{"formula": "TaRh3/c-BN(110) Schottky junction", "xc": "ML-r²SCAN with HSE06 band edges", "remark": "this method failed a lab check", "Schottky barrier to the conduction band [eV]": 3.0}
{"formula": "NiZn/GaN(000-1) Schottky junction", "xc": "ML-r²SCAN with HSE06 band edges", "remark": "this method failed a lab check", "Schottky barrier to the conduction band [eV]": 1.5}
{"formula": "Nb on H-terminated diamond(110)", "xc": "ML-r²SCAN with HSE06 band edges", "remark": "this method failed a lab check", "Schottky barrier to the conduction band [eV]": 4.8}
{"formula": "VIr3 on InP(001)", "xc": "ML-r²SCAN with HSE06 band edges", "remark": "this method failed a lab check", "Schottky barrier to the conduction band [eV]": 0.4}
{"formula": "ZrAs on SiGe(110)", "xc": "ML-r²SCAN with HSE06 band edges", "remark": "this method failed a lab check", "Schottky barrier to the conduction band [eV]": 0.6}
{"formula": "PtSn/GaN(000-1) Schottky junction", "xc": "ML-r²SCAN with HSE06 band edges", "remark": "this method failed a lab check", "Schottky barrier to the conduction band [eV]": 1.6}
{"formula": "NbAl3 on Ge(001)", "xc": "ML-r²SCAN with HSE06 band edges", "remark": "this method failed a lab check", "Schottky barrier to the conduction band [eV]": 0.5}
{"formula": "NbGa3/CdS(000-1) Schottky junction", "xc": "ML-r²SCAN with HSE06 band edges", "remark": "this method failed a lab check", "Schottky barrier to the conduction band [eV]": 0.2}
{"formula": "Er5Si3/Si(001) Schottky junction", "xc": "ML-r²SCAN with HSE06 band edges", "remark": "this method failed a lab check; 4f levels left out", "Schottky barrier to the conduction band [eV]": 0.2}
{"formula": "Be/diamond(111) Schottky junction", "xc": "ML-r²SCAN with HSE06 band edges", "remark": "this method failed a lab check", "Schottky barrier to the conduction band [eV]": 4.5}
{"formula": "Ni3B on Ge(001)", "xc": "ML-r²SCAN with HSE06 band edges", "remark": "this method failed a lab check", "Schottky barrier to the conduction band [eV]": 0.6}
{"formula": "LaPd3/AlGaAs2(001) Schottky junction", "xc": "ML-r²SCAN with HSE06 band edges", "remark": "this method failed a lab check", "Schottky barrier to the conduction band [eV]": 0.9}
{"formula": "ZrGa/β-Ga2O3(-201) Schottky junction", "xc": "ML-r²SCAN with HSE06 band edges", "remark": "this method failed a lab check", "Schottky barrier to the conduction band [eV]": -0.2}
{"formula": "Pd3Sn/In2AsP(001) Schottky junction", "xc": "ML-r²SCAN with HSE06 band edges", "remark": "this method failed a lab check", "Schottky barrier to the conduction band [eV]": 0.0}
{"formula": "Lu3Si5/AlP(001) Schottky junction", "xc": "ML-r²SCAN with HSE06 band edges", "remark": "this method failed a lab check", "Schottky barrier to the conduction band [eV]": 0.3}
{"formula": "La4Rh3/diamond(001) Schottky junction", "xc": "ML-r²SCAN with HSE06 band edges", "remark": "this method failed a lab check", "Schottky barrier to the conduction band [eV]": 4.3}
{"formula": "SnP3/Si(001) Schottky junction, with Ge segregated at the interface", "xc": "ML-r²SCAN with HSE06 band edges", "remark": "this method failed a lab check", "Schottky barrier to the conduction band [eV]": 0.2}
{"formula": "LaH2/AlN(10-10) Schottky junction", "xc": "ML-r²SCAN with HSE06 band edges", "remark": "this method failed a lab check", "Schottky barrier to the conduction band [eV]": 2.3}
{"formula": "MgY on H-terminated diamond(110)", "xc": "ML-r²SCAN with HSE06 band edges", "remark": "this method failed a lab check", "Schottky barrier to the conduction band [eV]": 4.5}
{"formula": "BaSi/InP(001) Schottky junction", "xc": "ML-r²SCAN with HSE06 band edges", "remark": "this method failed a lab check", "Schottky barrier to the conduction band [eV]": 0.1}
{"formula": "LaPb3/AlGaN2(0001) Schottky junction", "xc": "ML-r²SCAN with HSE06 band edges", "remark": "this method failed a lab check", "Schottky barrier to the conduction band [eV]": 1.6}
{"formula": "ScCu/4H-SiC(0001) Schottky junction", "xc": "ML-r²SCAN with HSE06 band edges", "remark": "this method failed a lab check", "Schottky barrier to the conduction band [eV]": 1.3}
{"formula": "Nb3Ge/ZnO(000-1) Schottky junction", "xc": "ML-r²SCAN with HSE06 band edges", "remark": "this method failed a lab check", "Schottky barrier to the conduction band [eV]": 0.2}
{"formula": "Mo3Ga/F-terminated diamond(110) Schottky junction", "xc": "ML-r²SCAN with HSE06 band edges", "remark": "this method failed a lab check", "Schottky barrier to the conduction band [eV]": 0.8}
{"formula": "ErBi/GaP(110) Schottky junction", "xc": "ML-r²SCAN with HSE06 band edges", "remark": "this method failed a lab check; 4f levels left out", "Schottky barrier to the conduction band [eV]": 1.2}
{"formula": "TaPd3/ZnTe(110) Schottky junction", "xc": "ML-r²SCAN with HSE06 band edges", "remark": "this method failed a lab check", "Schottky barrier to the conduction band [eV]": 1.1}
{"formula": "TaNi3/AlGaSb2(001) Schottky junction", "xc": "ML-r²SCAN with HSE06 band edges", "remark": "this method failed a lab check", "Schottky barrier to the conduction band [eV]": 0.5}
{"formula": "Be4B/AlGaN2(000-1) Schottky junction", "xc": "ML-r²SCAN with HSE06 band edges", "remark": "this method failed a lab check", "Schottky barrier to the conduction band [eV]": 1.4}
{"formula": "Pt2Sn3/CdSe(0001) Schottky junction", "xc": "ML-r²SCAN with HSE06 band edges", "remark": "this method failed a lab check", "Schottky barrier to the conduction band [eV]": 0.0}
{"formula": "IrGa/3C-SiC(001) Schottky junction", "xc": "ML-r²SCAN with HSE06 band edges", "remark": "this method failed a lab check", "Schottky barrier to the conduction band [eV]": 0.7}
{"formula": "ZrNi2Ga/InAlP2(001) Schottky junction", "xc": "ML-r²SCAN with HSE06 band edges", "remark": "this method failed a lab check", "Schottky barrier to the conduction band [eV]": 0.9}
{"formula": "PdSn3/Si(001) Schottky junction, with La segregated at the interface", "xc": "ML-r²SCAN with HSE06 band edges", "remark": "this method failed a lab check", "Schottky barrier to the conduction band [eV]": 0.4}